ML-DFT-r2SCAN predicts that a neutral N vacancy in ThHfN2 (R-3m) (N-rich) has a formation energy of 4.18 eV.
ML-DFT-HSE06 gives F(O) in LaGaMoO6 (No. 11) (remark: further charges may be stable) a transition level above valence band (0/-1) of 3.87 eV.
ML-HSE06 + SOC gives the InAsSb (Sb content 12.5%)/CdSSe (Se content 62.5%) heterojunction on a (110) InAs substrate (remark: this method failed a lab check) an electron barrier from the first layer into the second of 0.24 eV.
ML-DFT-r2SCAN gives a (0 1 0)-oriented TbFe6Ga6 surface (No. 71) a work function of 4.33 eV.